wurtzite-stannite Cu2MgSiS4 by ML-DFT (r2SCAN) → mean linear thermal expansion at 300 K 9.6 ppm/K
ErTmAu2 (Fm-3m) by ML-r²SCAN, quasi-harmonic to first order → mean linear thermal expansion at 300 K by r2SCAN 13.6 10⁻⁶/K
GdCuO2 (P63/mmc) by ML-r²SCAN, quasi-harmonic to first order → mean linear thermal expansion at 300 K by r2SCAN 3.0 10⁻⁶/K
Pr4MnNi (Pmc21) by ML-r²SCAN, quasi-harmonic to first order → mean linear thermal expansion at 300 K by r2SCAN 11.3 10⁻⁶/K
Ga5C3N (Pmma) by ML-DFT (r2SCAN) → mean linear thermal expansion at 300 K 6.4 ppm/K
Sr3ZrO5 (P21) by ML-DFT (r2SCAN) → mean linear thermal expansion at 300 K 10.5 ppm/K
N (Cmce) by ML-r²SCAN+rVV10 → mean linear thermal expansion at 300 K 30.3 ppm/K
CoPt2Zn (Cmmm) by ML-r²SCAN, quasi-harmonic to first order → mean linear thermal expansion at 300 K by r2SCAN 11.6 10⁻⁶/K